Estimated by a model fitted to DFT

[ML-hybrid DFT (HSE06)] zinc-blende AsB, arsenic-hafnium pair (As_B–Hf_B) (remark: shallow levels aren't counted): transition level ε(+1/+2) measured from the VBM = 0.77 eV
[estimated hybrid DFT (HSE06)] rhombohedral AlLaO₃ (R3̄c), beryllium-nitrogen pair (Be_Al–Nᵢ): binding energy of the complex for neutral pair from neutral constituents (positive if bound) = 2.49 eV
[surrogate hybrid DFT (HSE06)] 4H-SiC (P63mc), Sb on C's site next to interstitial H: binding energy of the complex for neutral pair from neutral constituents (positive if bound) = 2.81 eV
[ML-predicted hybrid DFT (HSE06)] HfSiO4 (I41/amd), Ge on Si's site next to N on O's site (remark: shallow levels aren't counted): transition level ε(−3/−1) measured down from the CBM = 0.69 eV
[ML-predicted hybrid DFT (HSE06)] α-Al₂O₃, manganese-sodium pair (Mnᵢ–Naᵢ): binding energy of the complex for (Mnᵢ–Naᵢ)⁺³ from Mnᵢ⁺² + Naᵢ⁺¹ (positive if bound) = -0.6 eV
[estimated DFT (r2SCAN)] TeZn, interstitial molybdenum diffusion, q = +1: migration barrier = 0.97 eV
[estimated hybrid DFT (HSE06)] Ge, molybdenum-silicon pair (Mo_Ge–Si_Ge): binding energy of the complex for (Mo_Ge–Si_Ge)⁰ from Mo_Ge⁰ + Si_Ge⁰ (positive if bound) = -0.01 eV
[ML-estimated hybrid DFT (HSE06)] Si, chlorine-copper pair (Clᵢ–Cuᵢ): binding energy of the complex for neutral pair from neutral constituents (positive if bound) = 0.88 eV
[ML-predicted hybrid DFT (HSE06)] hexagonal La2O3 (P-3m1), F on O's site next to Sr on La's site: binding energy of the complex for neutral pair from neutral constituents (positive if bound) = 4.8 eV
[estimated hybrid DFT (HSE06)] β-Ga₂O₃ (C2/m), aluminum-molybdenum pair (Al_Ga–Mo_Ga): binding energy of the complex for (Al_Ga–Mo_Ga)⁺² from Al_Ga⁰ + Mo_Ga⁺² (positive if bound) = -0.04 eV
[estimated DFT (r2SCAN)] Sc2O3 (Ia-3), Cl migration by the vacancy mechanism, bixbyite, on O's site, paired with a vacancy of O, charge +3: migration barrier = 2 eV
[ML-hybrid DFT (HSE06)] c-In₂O₃, rhenium-vacancy pair (Re_In–V_O): binding energy of the complex for Fermi level in the middle of the gap (positive if bound) = -1.79 eV
[surrogate hybrid DFT (HSE06)] ferroelectric orthorhombic HfO₂, lithium-yttrium pair (Li_Hf–Y_Hf): binding energy of the complex for Fermi level at the host's own trapped hole's level (positive if bound) = 0.91 eV
[ML-predicted hybrid DFT (HSE06)] rutile GeO2 (P42/mnm), Ti on Ge's site next to interstitial Cr (remark: shallow levels aren't counted): transition level ε(+1/+2) measured from the VBM = 2.58 eV
[ML-DFT (r2SCAN)] GaN, interstitial silver diffusion, q = +1: migration barrier = 0.76 eV
[ML-hybrid DFT (HSE06)] monoclinic ordered Hf₀.₅Zr₀.₅O₂ (Pc), fluorine-chromium pair (F_O–Crᵢ), modeled as an ordered alloy: binding energy of the complex for (F_O–Crᵢ)⁺² from F_O⁺¹ + Crᵢ⁺¹ (positive if bound) = -0.09 eV
[ML-predicted hybrid DFT (HSE06)] MgO, strontium-strontium pair (Sr_Mg–Sr_Mg): binding energy of the complex for (Sr_Mg–Sr_Mg)⁺¹ from Sr_Mg⁰ + Sr_Mg⁺¹ (positive if bound) = 0.07 eV
[estimated hybrid DFT (HSE06)] wurtzite AlN (P63mc), As on N's site next to Si on Al's site (remark: shallow levels aren't counted): transition level ε(+1/+2) measured from the VBM = 0.59 eV
[estimated hybrid DFT (HSE06)] zinc-blende InP (F-43m), Ga on P's site next to N on P's site (remark: shallow levels aren't counted): transition level ε(−1/0) measured from the VBM = 0.89 eV
[ML-predicted hybrid DFT (HSE06)] anatase O₂Ti, hafnium-iron pair (Hf_Ti–Feᵢ): binding energy of the complex for neutral pair from neutral constituents (positive if bound) = -0.06 eV
[estimated hybrid DFT (HSE06)] bixbyite O₃Y₂, carbon-hafnium pair (C_O–Hf_Y) (remark: shallow levels aren't counted): transition level ε(+5/+7) measured down from the CBM = 3.76 eV
[ML-hybrid DFT (HSE06)] zircon-type O₄SiZr, indium-magnesium pair (In_Zr–Mg_Si) (remark: shallow levels aren't counted): transition level ε(−2/−1) measured from the VBM = 1.9 eV
[surrogate hybrid DFT (HSE06)] monoclinic GaInO₄Zn (P2/m), gallium-hafnium pair (Ga_Zn–Hf_Zn), modeled as an ordered alloy: binding energy of the complex for neutral pair from neutral constituents (positive if bound) = -0.6 eV
[ML-estimated hybrid DFT (HSE06)] ordered zinc-blende In₀.₅Ga₀.₅As, interstitial tungsten diffusion, q = +2: migration barrier = 1.07 eV
[ML-predicted hybrid DFT (HSE06)] 2H-MoS₂, sodium-tellurium pair (Na_Mo–Te_S): binding energy of the complex for (Na_Mo–Te_S)⁻³ from Na_Mo⁻³ + Te_S⁰ (positive if bound) = 0.19 eV
[ML-hybrid DFT (HSE06)] BN (F-43m), Sb on B's site next to interstitial Fe (remark: shallow levels aren't counted): transition level ε(−2/−1) measured from the VBM = 5.72 eV
[ML-predicted hybrid DFT (HSE06)] AsGa, calcium-silicon pair (Ca_Ga–Si_Ga): binding energy of the complex for Fermi level in the middle of the gap (positive if bound) = 0.38 eV
[estimated hybrid DFT (HSE06)] Si2N2O (Cmc21), F on O's site next to interstitial Mn (remark: shallow levels aren't counted): transition level ε(+2/+3) measured from the VBM = 1.03 eV
[estimated hybrid DFT (HSE06)] wurtzite BeO (P63mc), Nb on Be's site next to Ti on Be's site (remark: shallow levels aren't counted): transition level ε(−1/0) measured from the VBM = 7.3 eV
[surrogate hybrid DFT (HSE06)] rutile SnO2 (P42/mnm), Ca on Sn's site next to interstitial H (remark: shallow levels aren't counted): transition level ε(−1/0) measured from the VBM = 0.88 eV
[ML-estimated hybrid DFT (HSE06)] 2H-WS2 (P63/mmc), S on W's site next to interstitial H: binding energy of the complex for neutral pair from neutral constituents (positive if bound) = 1.51 eV
[ML-estimated hybrid DFT (HSE06)] beta-Si3N4 (P63/m), Li on Si's site next to Zn on Si's site: binding energy of the complex for (Li_Si–Zn_Si)⁻⁵ from Li_Si⁻³ + Zn_Si⁻² (positive if bound) = -2.57 eV